A fitted model's guesses for possibly hypothetical materials (not calculations)

We ran ML-r²SCAN on Al₃Zn₂Ba₂ (C2/m) and found that its lowest plasmon frequency is 10 eV.

We ran ML-r2SCAN+rVV10 on La₂CaGeN (P4/mmm) and found that its lowest plasmon frequency is 11 eV.

When Ni₄Bi₂GeSi (P3) is calculated with ML-r²SCAN, the lowest plasmon frequency is 17 eV.

When Ca₃Zr₄ (P6/mmm) is calculated with ML-r²SCAN, the lowest plasmon frequency is 10 eV.

When La3RuLi (P63/mmc) is calculated with ML-r²SCAN, the lowest plasmon frequency is 10 eV.

When Ca3IrSn3 (C2/m) is calculated with ML-r²SCAN, the lowest plasmon frequency is 13 eV.

When Y4Sn3Bi (R-3m) is calculated with ML-r²SCAN, the lowest plasmon frequency is 14 eV.

We ran ML-r²SCAN on Co₂CaSiC (Cmcm) and found that its lowest plasmon frequency is 17 eV.